Predictions of a model fitted to DFT for materials that may not exist

ML-r2SCAN run on melt-quenched amorphous TaBaAlSiOxNy (Ta:Ba:Al:Si = 59:18:15:8, O:N = 71:29) (remark: a learned potential made the glass) finished: static dielectric constant ε_0 = 16.6
ML-r2SCAN run on melt-quenched amorphous Zr0.83La0.17O1.915 (remark: a learned potential made the glass) finished: static dielectric constant ε_0 = 24.3
ML-r2SCAN run on melt-quenched amorphous Ca0.54Lu0.46O1.23 (remark: a learned potential made the glass) finished: static dielectric constant ε_0 = 14.2
ML-r2SCAN run on melt-quenched amorphous Sn0.51Al0.31P0.18O1.935 (remark: a learned potential made the glass) finished: static dielectric constant ε_0 = 10.5
ML-r2SCAN run on melt-quenched amorphous As57Co8Se10Te25 (remark: a learned potential made the glass) finished: static dielectric constant ε_0 = 19.8
ML-r2SCAN run on melt-quenched amorphous Nb0.55Ti0.26Al0.19O2.18 (remark: a learned potential made the glass) finished: static dielectric constant ε_0 = 21.2
ML-r2SCAN run on amorphous In60As20Si11Mg9 oxide (remark: a learned potential made the glass) finished: static dielectric constant ε_0 = 12.7
ML-r2SCAN run on melt-quenched amorphous Zn0.71Ga0.21Al0.08O1.145 (remark: a learned potential made the glass) finished: static dielectric constant ε_0 = 11.7
ML-r2SCAN run on melt-quenched amorphous HfCaYOxNy (Hf:Ca:Y = 69:18:13, O:N = 80:20) (remark: a learned potential made the glass) finished: static dielectric constant ε_0 = 19.4
ML-r2SCAN run on melt-quenched amorphous Ge16S57Se27 (remark: a learned potential made the glass) finished: static dielectric constant ε_0 = 5.81
ML-r2SCAN run on amorphous Ga64Nb36 oxide (remark: a learned potential made the glass) finished: static dielectric constant ε_0 = 13.9
ML-r2SCAN run on amorphous Zr77Sr23 oxynitride with 5% N (remark: a learned potential made the glass) finished: static dielectric constant ε_0 = 20.7
ML-r2SCAN run on melt-quenched amorphous Ga35Se58W7 (remark: a learned potential made the glass) finished: static dielectric constant ε_0 = 11.9
ML-r2SCAN run on melt-quenched amorphous Al0.7Si0.15Ca0.15O1.5 (remark: a learned potential made the glass) finished: static dielectric constant ε_0 = 8.3
ML-r2SCAN run on amorphous Sb55Al25Hf20 oxynitride with 35% N (remark: a learned potential made the glass) finished: static dielectric constant ε_0 = 19.9
ML-r2SCAN run on melt-quenched amorphous Ta0.97Hf0.03O2.485 (remark: a learned potential made the glass) finished: static dielectric constant ε_0 = 19.3